Machine-learning estimates, not calculations

| Crystal | Method | Remark | Work of separation [J/m²] |
|---|---|---|---|
| bcc Mo(111)/SiC(110) [F$\bar{4}$3m] junction | ML-predicted r2SCAN+rVV10 | this method failed a lab check: work of separation | 3.51 |
| P4/nmm BiOBr(001) on F-43m ZnS(100) | ML-predicted r2SCAN+rVV10 | - | 0.34 |
| orthorhombic YF$_3$(010)/trigonal Tm$_2$O$_2$S(01$\bar{1}$1) junction | ML-predicted r2SCAN+rVV10 | - | 0.71 |
| interface between Ir(111) and LaGaO$_3$(010) (orthorhombic perovskite type) | ML-predicted r2SCAN+rVV10 | this method failed a lab check: a work of adhesion's change between two substrates | 2.21 |